Machine-learning estimates, not calculations

formula	space group	system	method	migration barrier [eV]
cubic carborundum	#216	vacancy-assisted diffusion of substitutional As on C sites, 3C, +2 charge state	surrogate HSE06	6.28
ZrO2	P21/c	Mo migration by the interstitial mechanism, monoclinic, charge +3	ML-HSE06	2.45